{"formula": "AgMg(110) bonded to CoSi2(110)", "xc": "ML-r2SCAN+rVV10", "remark": "this method failed a lab check", "ideal work of separation (W_sep) [J/m^2]": 2.47}